Approximate values: calculated results with some random noise added.

Using approximate r2SCAN, we find that the ideal work of separation with unrelaxed surfaces for a-ZrO2 with an AuNi metal gate (remark: a learned potential made the glass) is 1.6 J/m^2.
Q: What is the approximate r²SCAN+rVV10 work of separation without relaxation for an Y(10-10) contact to 1L-MoSe2? A: 1.9 J/m^2.
The approximate r²SCAN+rVV10 work of separation without relaxation for monolayer MoSSe (Se side down) on Al(100) is about 0.2 J/m^2.
At the approximate r²SCAN+rVV10 level, the work of separation without relaxation for a Ru(10-11) contact to 1L-α-In2Se3 (octahedral In down) (remark: the sheet didn't stay whole) is about 3.2 J/m^2.
Next is a-HfO2 with a Co3Pt metal gate (remark: a learned potential made the glass), where approximate r2SCAN puts the ideal work of separation with unrelaxed surfaces at 1.86 J/m^2.
